Rough figures, taken from calculations and perturbed at random.

Method: approximate DFT-HSE06; property: metastable (+1/+2) level's depth below the conduction band minimum; structure: a titanium–carbon defect pair (TiAl–CAl) in α-aluminium oxide; value: 3.6 eV.
At the approximate DFT-HSE06 level, the metastable (−1/0) level's depth below the conduction band minimum for a silicon substitutional on scandium (SiSc) in bixbyite scandium(III) oxide is 0.88 eV.
System: a germanium–fluorine defect pair (GeLa–FO) in hexagonal lanthanum(III) oxide (P-3m1); functional: approximate DFT-HSE06; metastable (+1/+2) level's depth below the conduction band minimum: about 2.08 eV.
System: a copper–calcium defect pair (Cu_i–Ca_Hf) in baddeleyite-type hafnium dioxide; functional: approximate DFT-HSE06; metastable (−3/−2) level's depth below the conduction band minimum: about 0.61 eV.
Note on a vacancy–carbon defect pair (VO–CO) in quartz (silicon dioxide) (P3221) (remark: C_O–v_O(+2) has rearranged away from the named sites; the host may rearrange around C_O–v_O(+2); a lower state of C_O–v_O(+2) may be missing; C_O–v_O(+2) may not be converged): metastable (+2/+3) level's depth below the conduction band minimum with approximate DFT-HSE06 is 7.69 eV.
